Er₅GaS₄ (I4/m), (110) facet by ML-r²SCAN+rVV10 => vacuum work function 2.42 eV
Au₆Si₅ (C2/c), (100) facet by ML-RPBE => vacuum work function 4.66 eV
CaNiSnN₂ (C2/m), (100) facet by ML-r2SCAN => vacuum work function 3.66 eV
Li7La8O3 (R-3m), (0001) surface by ML-r2SCAN => vacuum work function 2.97 eV
Ga3Co2PdRh6 (R-3m), (01-12) surface by ML-r2SCAN => vacuum work function 4.73 eV
Ra2Ge3Sb3Te2Au5 (Pm), (010) surface by ML-r²SCAN+rVV10 => vacuum work function 4.07 eV
ScAlSi₂ (Amm2), (100) facet by ML-r2SCAN => vacuum work function 4.12 eV
CaSc₂Ga₉ (P4/mmm), (110) facet by ML-r2SCAN => vacuum work function 3.93 eV
Co₅Se₂ (C2/c), (100) facet by ML-r2SCAN => vacuum work function 4.57 eV
FeCo6In3 (P21/m), (010) surface by ML-r2SCAN => vacuum work function 4.52 eV
Nd₃P₂Se (P4/mmm), (001) facet by ML-r2SCAN => vacuum work function 3.06 eV
LaVGe₃ (P6₃/mmc), (112̄0) facet by ML-PBEsol => vacuum work function 4.33 eV
BaIrP (Pnma), (100) facet by ML-r2SCAN => vacuum work function 1.90 eV
YAuSn (P63/mmc), (10-10) surface by ML-r2SCAN => vacuum work function 3.85 eV
Ta₆OsPd (Cmcm), (110) facet by ML-r2SCAN => vacuum work function 4.12 eV
La2IrIn (Cmcm), (010) surface by ML-r2SCAN => vacuum work function 2.83 eV
Sb₃ZnSe₆ (I4₁md), (100) facet by ML-LDA => vacuum work function 5.00 eV
PrLiBr (P3̄m1), (011̄3) facet by ML-r²SCAN+rVV10 => vacuum work function 2.98 eV
CaTi₂N₃ (Pnma), (111) facet by ML-r2SCAN => vacuum work function 2.46 eV
Sc₃Zn₂Pt (Cmmm), (151) facet by ML-PBEsol => vacuum work function 3.68 eV
MnCu₅ (P2/c), (110) facet by ML-r2SCAN => vacuum work function 4.39 eV
A15 Nb, (211) facet by ML-r2SCAN => vacuum work function 3.85 eV
NiInGe (F-43m), (100) surface by ML-r2SCAN => vacuum work function 4.28 eV
Li3C20Cl (Cmmm), (221) surface by ML-r²SCAN+D4 => vacuum work function 3.80 eV